Neural-network predictions for real and hypothetical materials (not simulated directly).

Task: estimate the ML-r2SCAN result for the (31-1) surface of Sr6PdN (space group C2/m).
Answer: surface energy 0.40 J/m²

Q: What does ML-r²SCAN+rVV10 give for BL AcS₃ (remark: this method failed a lab check)?
A: The work of separation is 0.304 J/m².

Q: What does ML-r²SCAN+rVV10 with HSE06 band edges give for ML h-BN/TaS₂ (remark: this method failed a lab check)?
A: The electron barrier is 3.99 eV.

Q: What does ML-r²SCAN with hybrid band edges give for a-Ba₀.₈Al₀.₂O₁.₁ deposited on ML WSe₂ (remark: a learned potential made the glass; this method failed a lab check)?
A: The electron barrier is 2.63 eV.